Surrogate-model predictions

{"formula": "corundum (Al₂O₃)", "case": "Cl at the O position paired with Fe at an interstitial site", "xc": "ML-estimated HSE06", "complex binding energy (positive means attraction) for (Cl_O-Feᵢ)⁺¹ formed from Cl_O⁺¹ + Feᵢ⁰ [eV]": 0.35}
{"formula": "beta-Si3N4", "sg": "P63/m", "case": "S on N's site next to Y on Si's site", "xc": "ML-predicted HSE06", "complex binding energy (positive means attraction) for (S_N-Y_Si)⁰ formed from S_N⁺¹ + Y_Si⁻¹ [eV]": 0.93}
{"formula": "wurtzite ZnO", "case": "Y at the Zn position paired with Ni at an interstitial site", "xc": "ML-HSE06", "complex binding energy (positive means attraction) for (Y_Zn-Niᵢ)⁺² formed from Y_Zn⁺¹ + Niᵢ⁺¹ [eV]": -0.49}
{"formula": "monoclinic HfZrO₄", "sg": "Pc", "case": "Ca at the Hf position paired with N at an interstitial site, ordered alloy phase", "xc": "ML-estimated HSE06", "complex binding energy (positive means attraction) for Fermi energy at the conduction band edge [eV]": -0.06}
{"formula": "2H-WS₂", "sg": "P6₃/mmc", "case": "Se at the S position paired with a vacancy on the W sublattice", "xc": "ML-HSE06", "complex binding energy (positive means attraction) for (Se_S-V_W)⁰ formed from Se_S⁰ + V_W⁰ [eV]": 0.19}
{"formula": "monoclinic HfO₂", "case": "La at the Hf position paired with Co at an interstitial site", "xc": "ML-estimated HSE06", "complex binding energy (positive means attraction) for Fermi level at the host's own trapped hole's level [eV]": 0.11}
{"formula": "4H-SiC", "sg": "P6₃mc", "case": "P at the Si position paired with Re at the Si position", "xc": "ML-estimated HSE06", "complex binding energy (positive means attraction) for (P_Si-Re_Si)⁻¹ formed from P_Si⁺¹ + Re_Si⁻² [eV]": 1.02}
{"formula": "cubic Y2O3", "sg": "Ia-3", "case": "Hf on Y's site next to interstitial Mn", "xc": "surrogate HSE06", "complex binding energy (positive means attraction) for (Hf_Y-Mnᵢ)⁺⁴ formed from Hf_Y⁺¹ + Mnᵢ⁺³ [eV]": -0.57}
{"formula": "cubic ZnS", "case": "Be at the Zn position paired with F at the S position", "xc": "estimated HSE06", "complex binding energy (positive means attraction) for Fermi energy at the conduction band edge [eV]": 0.36}
{"formula": "wurtzite GaN", "sg": "P63mc", "case": "La on Ga's site next to Sc on Ga's site", "xc": "surrogate HSE06", "complex binding energy (positive means attraction) for (La_Ga-Sc_Ga)⁰ formed from La_Ga⁰ + Sc_Ga⁰ [eV]": 0.03}
{"formula": "cubic Cu₂O", "sg": "Pn-3m", "case": "F at an interstitial site paired with H at an interstitial site", "xc": "ML-estimated HSE06", "complex binding energy (positive means attraction) for (Fᵢ-Hᵢ)⁻¹ formed from Fᵢ⁻¹ + Hᵢ⁰ [eV]": 0.39}
{"formula": "2H-WSe₂", "case": "Hf at the W position paired with Ti at the W position", "xc": "ML-estimated HSE06", "complex binding energy (positive means attraction) for (Hf_W-Ti_W)⁻³ formed from Hf_W⁻² + Ti_W⁻¹ [eV]": -0.77}